According to ML-r2SCAN+rVV10, Sc₁₆Sb₁₅Te (Im-3m, no. 229) has a formation energy of -1.15 eV per atom.
According to ML-r2SCAN+rVV10 with HSE06 band edges, the Cu (110)/1L ZrSe₂ junction (remark: this method failed a lab check) has an electron barrier of 0.24 eV.
According to ML-DFT-r2SCAN, Li2MgNb4Au4Ge4 (P-42m) (temperature: 300) has a mean lattice thermal conductivity with one isotope of each element at 300 K by the Boltzmann equation in r2SCAN of 6.8 W/(m K).
At the ML-DFT-r2SCAN level, amorphous SiO2/HfO2 with an oxide layer of 50% Ba and 50% Th (remark: a learned potential made the glass; this method failed a lab check; the HfO2 is largely crystalline) shows a threshold shift of -0.938 V.
According to ML-DFT-r2SCAN, the yttrium copper germanide YCuGe₂ (R-3, no. 148) has a shear modulus of 44.4 GPa.
At the ML-DFT-r2SCAN level, crystalline AuRu on amorphous HfO2 with 7 O/nm² between them (remark: a learned potential made the glass; this method failed a lab check) shows an effective work function of 6.02 eV.
At the ML-HSE06 with spin–orbit coupling level, the Zn₀.₈₁₂₅Cd₀.₁₈₇₅S₀.₄₃₇₅Se₀.₅₆₂₅–Al₀.₆₈₇₅Ga₀.₃₁₂₅As₀.₃₁₂₅P₀.₆₈₇₅ heterointerface (substrate: GaP(001)) (remark: this method failed a lab check) shows an electron barrier from the first layer into the second of -0.02 eV.
At the ML-r2SCAN+rVV10 with HSE06 band edges level, the TiN (110)/1L BiOCl junction (remark: this method failed a lab check) shows an electron barrier of -0.41 eV.
According to ML-HSE06 with spin–orbit coupling, the Al₀.₂₅Ga₀.₇₅As₀.₅P₀.₅–GeSn (12.5% Sn) heterointerface (substrate: In₀.₇₅Al₀.₂₅P(001)) (remark: this method failed a lab check) has an electron barrier from the first layer into the second of -0.37 eV.
According to ML-DFT-r2SCAN, amorphous Y₀.₈₄Si₀.₁₆OxNy (N/(N+O) = 0.43) (remark: a learned potential made the glass) has a static dielectric constant of 19.5.
At the ML-DFT-r2SCAN level, a (010) slab of GdCoGa₂ intermetallic (Cmmm, no. 65) shows an adsorption energy of F by r2SCAN of -2.30 eV.
At the ML-r2SCAN+rVV10 level, FrCs₂KMnReS₈ (R-3m, no. 166) shows a bulk modulus of 20.1 GPa.
According to ML-DFT-r2SCAN, the interface between Pd₂Si and β-Ga₂O₃ (100) has an interface energy of 0.83 J/m².
At the ML-r2SCAN+rVV10 with HSE06 band edges level, the Ir (111)/Ta₂O₅ (111) interface shows an electron barrier of 1.57 eV.
At the ML-HSE06 with spin–orbit coupling level, Zn0.3125Cd0.6875Se/In0.125Al0.3125Ga0.5625As0.8125P0.1875 on GaSb(110) (remark: this method failed a lab check) shows an electron barrier from the first layer into the second of 0.01 eV.
According to ML-DFT-HSE06, C₁₂Br₁₆I₄CuN₂ (C2/c, no. 15) has a predicted band gap of 2.18 eV.
At the ML-DFT-r2SCAN level, LiTa3NiB19 (Cmcm) shows a predicted band gap of 0.00 eV.
According to ML-DFT-HSE06, a (10-1) slab of calcium zinc tin oxide Ca₇ZnSn₄O₁₆ (P2₁/c, no. 14) (from the bulk band edges) has an ionization potential of 6.46 eV.
According to ML-RPBE, a (201) slab of La₂Pd₂Au intermetallic (P4/mbm, no. 127) has an adsorption energy of N by RPBE of -0.30 eV.
At the ML-r2SCAN+rVV10 level, C18H26Mo4N6O14 (P-1) shows a hole mass of 9.6 m_e.
According to ML-r2SCAN+rVV10 with HSE06 band edges, P-4m2 HgCdTe2(001) [zincblende (100)] on Pbam Bi2Al4O9(100), fit 2 has a valence offset (film less substrate) of 1.68 eV.
According to ML-DFT-r2SCAN, Rb2ReF6 (P-3m1) (remark: without LO-TO splitting) has a highest zone-center phonon frequency of 617 cm⁻¹.
According to ML-r2SCAN+rVV10 with HSE06 band edges, a ZnGeP₂ (110)/ZnF₂ (101) stack has a valence offset (film less substrate) of 4.06 eV.
According to ML-DFT-r2SCAN, Pr3Ni2B2N3 (I4/mmm) has a resistivity at 300 K of 31.5 μΩ cm.